These notes report only estimates from a machine-learned model of what the named methods would give, not calculations or measurements. Some random noise has been added.

Q: What is the ML-predicted HSE06 binding energy (positive if they attract) (between neutral defects) for S on O's site next to interstitial Al in theta-Al2O3 (C2/m)? A: about -0.6 eV.
What does ML-predicted HSE06 give for the binding energy (positive if they attract) (between neutral defects) of a pair made of interstitial copper and interstitial zirconium in ceria (CeO$_{2}$) (No. 225)? 0.5 eV.
In the ML-predicted HSE06 description of the lithium–hydrogen complex (Li$_\text{i}$–H$_\text{Sb}$) in GaSb, the binding energy (positive if they attract) (between neutral defects) is about 1.1 eV.
The ML-predicted HSE06 functional places the pairing energy (positive means attraction) for neutral pair from neutral constituents for Al on Ga's site next to F on O's site in β-Ga2O3 (C2/m) at 0.87 eV.
The ML-predicted HSE06 functional places the E_b (energy released on pairing) for neutral defects for the Nb(W)–Oᵢ complex in 2H-tungsten diselenide at 0.7 eV.
Within the ML-predicted HSE06 approximation, the binding energy of the complex (neutral defects, energy cost of separating the pair) for Zr on Be's site next to interstitial Co in wurtzite BeO (P63mc) takes the value about 0.55 eV.
Within the ML-predicted HSE06 approximation, the pair binding strength (energy by which the neutral pair lies below its separate neutral constituents) for zirconium at a site normally held by W next to one rhenium atom in place of a host W atom in monolayer tungsten disulfide takes the value about 0.9 eV.
In this work, the E_bind (> 0 is attractive) for neutral pair from neutral constituents for substitutional germanium on the zinc site next to aluminum at an interstitial site in wurtzite zinc(II) oxide (P63mc) at the ML-predicted HSE06 level is about -0.3 eV.
For a complex of F in an interstitial position and substitutional Au on the B site in zincblende BN, the ML-predicted HSE06 binding energy E_b (energy released on pairing) for neutral pair from neutral constituents is 1.9 eV.
